Estimates, from a fitted model

Columns: ML-estimated indentation hardness [GPa]; ML-estimated room-temperature thermal conductivity [W/(m K)]; ML-estimated atomic volume [Å³]
Sr0.15Ca0.85Ge2O5 9, 4.52, 11.47
AgMnSbO3 (Pnma, no. 62) 3.0, 1.13, 14.78
CuInSrO3 (Pnma, no. 62) 5.4, 2.75, 14.52
CdMo2 3.1, 34.3, 17.10
Fm-3m YSe0.75Te0.25 2.5, 13.3, 24.6
LaAs0.08P4.92 4.5, 2.78, 21.6
Pt1.199Ir0.012Fe1.8Ni0.962Cu0.027 2.5, 51, 12.89
SmGd2IO4 (P4/mmm, no. 123) 4.6, 2.02, 18.27
Re0.52Rh0.48 5.4, 77, 14.00
Mn2Fe6Ge5 5.7, 6.7, 13.16
Nb7.3Co5.7 11, 7.6, 14.59
GaBW 13, 25.2, 11.85
ZnLu2Te4 2.2, 1.30, 31.1
P-43m SrLi2Si 2.3, 2.35, 22.5
Mg0.7Al0.15Sr0.0375Li0.1125B2 18, 52, 9.81
SnCuNdLa 2.7, 3.37, 27.0
NbLaSr2O6 6.3, 1.70, 14.84
Os0.7V0.3 7.9, 25.0, 13.92
TlAlB6O12 8, 3.84, 10.17
Ir2MoB4 14, 30.5, 9.73
Pt3Cr5 (I4/mcm, no. 140) 5.9, 11.3, 13.79
Pd34Fe19Cu9Ag19Zn19 3.1, 37.5, 14.39
Pb0.95Fe0.1Nb1.9Ti0.05Ta0.01O6 4.5, 1.52, 13.46
Rh12Fe3Ge 3.0, 18.3, 13.54
Co3CeSi2 11, 11.9, 14.16
F-43m Te5Pt 1.2, 1.80, 28.4
MgPrAgS3 2.4, 1.01, 21.3
BaIn2Pt3S7 2.8, 1.99, 22.1
PdDySb 4.7, 2.37, 22.9
Pd3Ba 2.3, 37.4, 19.80
Cu2Si3HgS9 2.6, 1.05, 20.5
La5MgSi2 2.8, 1.25, 30.1